Machine-learning estimates, not calculations

Q: What does ML-predicted r2SCAN+rVV10 give for C2/m Pt3Si(11-1) on P63/mmc Ta4AlC3(0001)?
A: The interfacial work of separation is 5.2 J/m2.

Task: estimate the ML-predicted r2SCAN+rVV10 result for V2GaC(0001) on top of Ca3VN3(100) (remark: this method failed a lab check: work of separation).
Answer: interfacial work of separation 1.6 J/m2

Q: What does ML-predicted r2SCAN+rVV10 give for the Mg-ended MgB2(0001)–CuAu(101) interface (remark: this method has passed no lab check, and failed one on pairs that react)?
A: The interfacial work of separation is 2.8 J/m2.

Task: estimate the ML-predicted r2SCAN+rVV10 result for Fm-3m CaF2(111) on P-3m1 CaCd2As2(0001).
Answer: interfacial work of separation 0.3 J/m2

Task: estimate the ML-predicted r2SCAN+rVV10 result for TiAl(101) on ScN(001) (rock salt structure) (remark: this method failed its lab check).
Answer: interfacial work of separation 1.4 J/m2

Task: estimate the ML-predicted r2SCAN+rVV10 result for AgLaOS(001) on top of Sr2Nb2O7(010).
Answer: interfacial work of separation 0.7 J/m2

Task: estimate the ML-predicted r2SCAN+rVV10 result for hexagonal NbN(10-10) on top of GeS(001) (remark: this method failed a lab check: work of separation).
Answer: interfacial work of separation 0.6 J/m2

Task: estimate the ML-predicted r2SCAN+rVV10 result for ScGe(001) on top of CuAl(11-2).
Answer: interfacial work of separation 2.3 J/m2